a-Si<sub>26.4</sub>Al<sub>16.9</sub>O<sub>14.2</sub>N<sub>42.6</sub>; ML-r2SCAN (remark: a learned potential made the glass); total dielectric constant (electronic + ionic) 8.9
amorphous Cu60Ta40 oxide; ML-r2SCAN (remark: a learned potential made the glass); total dielectric constant (electronic + ionic) 17.0
amorphous Ta87Al13 oxynitride with 72% N; ML-r2SCAN (remark: a learned potential made the glass); total dielectric constant (electronic + ionic) 24.2
a-Ge<sub>19.8</sub>B<sub>12</sub>Si<sub>3.5</sub>O<sub>64.7</sub>; ML-r2SCAN (remark: a learned potential made the glass); total dielectric constant (electronic + ionic) 4.75
a-Si<sub>20.1</sub>Ta<sub>11.3</sub>O<sub>68.6</sub>; ML-r2SCAN (remark: a learned potential made the glass); total dielectric constant (electronic + ionic) 7.11
a-Si:H (29 at.% H, ρ = 2.067 g/cm³); ML-r2SCAN (remark: a learned potential made the glass); total dielectric constant (electronic + ionic) 12.4
amorphous titanium-silicon-selenium (32 at.% Ti, 46 at.% Si and 22 at.% Se); ML-r2SCAN (remark: a learned potential made the glass); total dielectric constant (electronic + ionic) 16.4
a-In<sub>23.4</sub>Zn<sub>11.5</sub>Si<sub>6.2</sub>O<sub>58.9</sub>; ML-r2SCAN (remark: a learned potential made the glass); total dielectric constant (electronic + ionic) 13.5
amorphous La58P37Al5 oxynitride with 74% N; ML-r2SCAN (remark: a learned potential made the glass); total dielectric constant (electronic + ionic) 21.5
a-Si<sub>25.4</sub>Ti<sub>6</sub>Na<sub>3.9</sub>O<sub>64.7</sub>; ML-r2SCAN (remark: a learned potential made the glass); total dielectric constant (electronic + ionic) 5.65
a-Ti<sub>22.1</sub>B<sub>13.5</sub>O<sub>64.4</sub>; ML-r2SCAN (remark: a learned potential made the glass); total dielectric constant (electronic + ionic) 16.4
amorphous Si53La30Mg17 oxide; ML-r2SCAN (remark: a learned potential made the glass); total dielectric constant (electronic + ionic) 11.0
a-Hf<sub>23.9</sub>Al<sub>10.6</sub>Y<sub>4.7</sub>O<sub>40.7</sub>N<sub>20.1</sub>; ML-r2SCAN (remark: a learned potential made the glass); total dielectric constant (electronic + ionic) 19.1
a-Hf<sub>27.3</sub>Si<sub>3.3</sub>Ti<sub>2.7</sub>O<sub>66.7</sub>; ML-r2SCAN (remark: a learned potential made the glass); total dielectric constant (electronic + ionic) 17.6
a-Si<sub>35.9</sub>Ca<sub>2.3</sub>O<sub>37.1</sub>N<sub>24.7</sub>; ML-r2SCAN (remark: a learned potential made the glass); total dielectric constant (electronic + ionic) 6.25
amorphous Hf56Al21Zr17Si6 oxynitride with 11% N; ML-r2SCAN (remark: a learned potential made the glass); total dielectric constant (electronic + ionic) 17.9
a-Al<sub>16.8</sub>Si<sub>9.1</sub>Ge<sub>8.4</sub>B<sub>2.2</sub>O<sub>63.5</sub>; ML-r2SCAN (remark: a learned potential made the glass); total dielectric constant (electronic + ionic) 6.34
a-Ta<sub>16</sub>Si<sub>11</sub>Zr<sub>3.7</sub>O<sub>69.3</sub>; ML-r2SCAN (remark: a learned potential made the glass); total dielectric constant (electronic + ionic) 11.3
a-Mg<sub>26.4</sub>Al<sub>12</sub>Y<sub>9.6</sub>O<sub>38.5</sub>N<sub>13.5</sub>; ML-r2SCAN (remark: a learned potential made the glass); total dielectric constant (electronic + ionic) 12.6
amorphous tellurium-selenium (54 at.% Te and 46 at.% Se); ML-r2SCAN (remark: a learned potential made the glass); total dielectric constant (electronic + ionic) 26.0
amorphous Si46Ti42Ge12 oxide; ML-r2SCAN (remark: a learned potential made the glass); total dielectric constant (electronic + ionic) 8.4
a-Ti<sub>27.9</sub>Al<sub>6.5</sub>O<sub>65.6</sub>; ML-r2SCAN (remark: a learned potential made the glass); total dielectric constant (electronic + ionic) 25.8
amorphous magnesium-boron-carbon-nitrogen (29 at.% Mg, 43 at.% B, 15 at.% C and 13 at.% N, ρ = 2.394 g/cm³); ML-r2SCAN (remark: a learned potential made the glass); total dielectric constant (electronic + ionic) 12.9
amorphous germanium-tellurium-selenium (46 at.% Ge, 46 at.% Te and 8 at.% Se); ML-r2SCAN (remark: a learned potential made the glass); total dielectric constant (electronic + ionic) 30.1